Neither calculated nor measured, every value below is a machine-learned model's estimate of what the named method would find. Some random noise has been added.

As for the Sb(0001)/C-ended ζ-Fe2N-type W2C(110) interface with C at 4.2 atoms per nm² (remark: not checked against measurements), the interfacial work of separation with surrogate r2SCAN comes out at 0.89 J/m².
Turning to the Mo vacancy and an adsorbed Mn atom side by side in monolayer MoTe2, the surrogate HSE06 binding energy (drop in energy from two distant neutral defects to one neutral pair) amounts to about 2.8 eV.
For the Cl_i defect where Mo3Ge (A15) meets Ge(001) (remark: an idealized interface), the surrogate r2SCAN solute segregation energy (energy with the dopant at its preferred interface site less that with it in the semiconductor) is -3.50 eV.
The table lists the surrogate r2SCAN relaxed work of adhesion for Cu(111) deposited over B at 4.0 atoms per nm² on Nb-ended NbB2(0001) (aluminium diboride structure) (remark: not checked against measurements) as 3.8 J/m2.
